ML estimates:

CdSnF6 (cadmium tin fluoride) in No. 201 by ML-r2SCAN → effective hole mass 4.7 m_0
Mg16Si7PoO32 in No. 215 by ML-r2SCAN → effective hole mass 12.1 m_0
Ti4Ge7TcF32 in No. 6 by ML-r2SCAN+rVV10 → effective hole mass 19.8 m_0
Tl2Ag2SI6Br4 in No. 14 by ML-r2SCAN+rVV10 → effective hole mass 1.41 m_0
K2CdAs2O7 in No. 62 by ML-r2SCAN → effective hole mass 4.6 m_0
MnCu2GeTe2Se2 in No. 121 by ML-r2SCAN → effective hole mass 0.69 m_0
Be2AlGe2N5 in P21 by ML-r2SCAN → effective hole mass 1.29 m_0
Cs2Ni(SeO3)2 in No. 12 by ML-r2SCAN → effective hole mass 10.2 m_0
SrSe3O10 in P21/c by ML-r2SCAN → effective hole mass 10.9 m_0
Se(PO4)F in Pm by ML-r2SCAN+U → effective hole mass 2.89 m_0
HgAsSe in No. 160 by ML-r2SCAN+rVV10 → effective hole mass 0.39 m_0
AcCuPuO6 (actinium copper plutonium oxide) in No. 149 by ML-r2SCAN → effective hole mass 7.6 m_0
PbCu7W8O32 (lead copper tungsten oxide) in No. 5 by ML-r2SCAN+U → effective hole mass 5.5 m_0
Tl2Mg3Cl8 (thallium magnesium chloride) in No. 12 by ML-r2SCAN+rVV10 → effective hole mass 1.48 m_0
KSr2Ga2F11 (potassium strontium gallium fluoride) in No. 166 by ML-r2SCAN → effective hole mass 9.7 m_0
C16H15NO in No. 1 by ML-r2SCAN+rVV10, averaged at 300 K → mean hole effective mass mh* 9.5 m_0
C3H5CuN4S in No. 14 by ML-r2SCAN+rVV10 → effective hole mass 7.2 m_0
V2CoMn3(PO4)6 in No. 1 by ML-r2SCAN+U → effective hole mass 8.5 m_0
Rb2KCu3P2 in R-3m by ML-r2SCAN+rVV10 → effective hole mass 1.09 m_0
Sr4Zn3Ga2Re2F22 in No. 5 by ML-r2SCAN → effective hole mass 37 m_0
In4(PO4)3(OH)3 in No. 15 by ML-r2SCAN → effective hole mass 7.0 m_0
CsNaIO4 in No. 14 by ML-r2SCAN+rVV10 → effective hole mass 12.3 m_0
Na4Ga3Si3O12Cl in P-43n by ML-r2SCAN → effective hole mass 25.8 m_0
Ca2MgCl6 (calcium magnesium chloride) in No. 14 by ML-r2SCAN+rVV10 → effective hole mass 4.7 m_0